All results below come from a machine-learned surrogate that estimates what the named method would give; none is a calculation or measurement. Some random noise has been added.

With the ML-estimated HSE06 functional, the neutral-pair binding energy for InGaAs2 with Mg substituting for In sitting right next to one Pd atom in an interstitial position works out to 0.91 eV.
For the pair binding strength (energy by which the neutral pair lies below its separate neutral constituents) of the defect formed when a single F vacancy captures the Li_i defect in fluorite CaF2, ML-estimated HSE06 yields 1.8 eV.
What does ML-estimated HSE06 give for the binding energy (separated minus paired, all defects neutral) of the nearest-neighbour configuration of an interstitial Cr atom and a vacancy left by a missing Te atom in zinc-blende ZnTe? 1.6 eV.
If you need the defect-defect binding energy for the 1NN complex of a single F atom replacing O with an extra Li atom between lattice sites in ZnO (remark: all defects neutral), ML-estimated HSE06 gives 0.39 eV.
According to ML-estimated HSE06, the binding energy (cost of moving the two defects far apart, all species neutral) for one Mg atom in place of a host Zn atom directly beside interstitial Cr in wurtzite ZnO equals about 0.75 eV.
Method: ML-estimated HSE06; property: pair binding energy (energy of the isolated neutral defects minus that of the neutral pair); structure: a pair of adjacent defects in InGaZnO4 comprising one Sc atom in place of a host Zn atom and an extra F atom between lattice sites; value: 3.4 eV.
The ML-estimated HSE06 pair binding energy (energy of the isolated neutral defects minus that of the neutral pair) for the nearest-neighbour configuration of substitutional Sc on the Cd site and an extra Nb atom between lattice sites in zinc-blende CdTe is 1.2 eV.
For the association energy (energy released on pairing, with all species neutral) for one Br atom in place of a host Te atom adjacent to Mo at an interstitial site in ZnTe (F-43m), the ML-estimated HSE06 value is about -0.1 eV.
For the W_i defect as a nearest neighbour of a single Cl atom replacing P in zinc-blende GaP, the pair binding strength (energy by which the neutral pair lies below its separate neutral constituents) expected from ML-estimated HSE06 is about 0.6 eV.
This section concerns a defect pair in β-Ga2O3 with Se on the O sublattice next to Pt at an interstitial site (remark: all defects neutral), whose pair binding energy in ML-estimated HSE06 is -0.5 eV.
If you need the pairwise binding energy for the first-neighbour pair formed by Mo on the Al sublattice and H occupying one N site in wurtzite AlN (remark: all defects neutral), ML-estimated HSE06 gives 0.5 eV.
The binding energy (drop in energy from two distant neutral defects to one neutral pair) for Te at a site normally held by O paired with the O monovacancy at nearest-neighbour distance in cuprite Cu2O, according to ML-estimated HSE06, is 0.59 eV.
Within ML-estimated HSE06, the binding energy (neutral pair relative to its separate neutral parts, positive if bound) for La2O3 (P-3m1) containing Mn occupying one La site and one N atom in place of a host O atom as nearest neighbours comes to 1.4 eV.
The ML-estimated HSE06 number for the association energy (energy released on pairing, with all species neutral) of the 1NN complex of substitutional Te on the O site with interstitial Ru in orthorhombic Si2N2O is 0.5 eV.
Result for Sb occupying one As site immediately neighbouring the Sb-on-B substitution in zinc-blende BAs, ML-estimated HSE06 level, defect-pair binding energy (all species neutral, positive for attraction): 0.72 eV.
The predicted binding energy (neutral pair relative to its separate neutral parts, positive if bound) for the Au_i defect trapped at a vacancy left by a missing O atom in rock-salt MgO, using ML-estimated HSE06, is about 9.2 eV.
ML-estimated HSE06 puts the binding energy (neutral pair relative to its separate neutral parts, positive if bound) for SrTiO3 (I4/mcm) containing the Ba_Sr substitutional defect and Cr occupying one Ti site as nearest neighbours at 0.2 eV.
ML-estimated HSE06 | the nearest-neighbour pair of a single Au atom replacing Si and the B-on-Si substitution in Si3N4 (P63/m) | defect binding energy (pair and separate parts all uncharged, positive means bound) | 2.00 eV
